Estimates for ideal, clean interfaces

With estimated r2SCAN+rVV10, we obtain for the cubic SrMg(100)/hexagonal YGa2(10-11) interface a work of separation of 1.7 J/m2. With estimated r2SCAN+rVV10, we obtain for the cubic Ni3Ge(100)/cubic SrS(100) interface (remark: this method failed a lab check: work of separation) a work of separation of 1.45 J/m2. Calculations on Pm-3m TmIn3(110) on Fm-3m LaSb(100) with estimated r2SCAN+rVV10 yield a work of separation of 1.22 J/m2. With estimated r2SCAN+rVV10, we obtain for the orthorhombic PtGe2(010)/cubic Si(100) interface (remark: this method failed a lab check: work of separation) a work of separation of 2.11 J/m2. Calculations on the Nowotny–Juza LiZnP(110)/tetragonal Pb2ZrTiO6(110) [perovskite (100)] interface with estimated r2SCAN+rVV10 yield a work of separation of 1.01 J/m2. With estimated r2SCAN+rVV10, we obtain for Pm-3m NdZn(110) on Immm Rb2PtS2(011) (remark: this method failed a lab check: work of separation) a work of separation of 0.79 J/m2. With estimated r2SCAN+rVV10, we obtain for Fm-3m ThN(100) on Pnma BaBr2(100) (remark: this method failed a lab check: work of separation) a work of separation of 0.65 J/m2. With estimated r2SCAN+rVV10, we obtain for the hexagonal Re(0001)/tetragonal Nb5Si3(110) interface a work of separation of 4.58 J/m2.